- amorphous Si55B33Al12 oxynitride with 17% N: ML-r²SCAN+rVV10 (remark: a learned potential made the glass) formation energy -2.5 eV/atom
- amorphous Ba40Al38Si22 oxide: ML-r²SCAN+rVV10 (remark: a learned potential made the glass) formation energy -3.2 eV/atom
- amorphous La47Ti46Ta7 oxide: ML-r²SCAN+rVV10 (remark: a learned potential made the glass) formation energy -3.6 eV/atom
- amorphous Al57Zr43 oxynitride with 9% N: ML-r²SCAN+rVV10 (remark: a learned potential made the glass) formation energy -3.2 eV/atom